Estimated by a model fitted to DFT

## monoclinic HfO2 (P21/c), Ca_Hf-Na_Hf complex
ML-estimated HSE06 results
pair binding energy (Ca_Hf(-2) + Na_Hf(-1) → Ca_Hf–Na_Hf(-3)): 0.48 eV

## SiC (P63mc), W(i) with charge +2, 4H
ML-estimated r2SCAN results
energy barrier for diffusion (excluding formation): 2.36 eV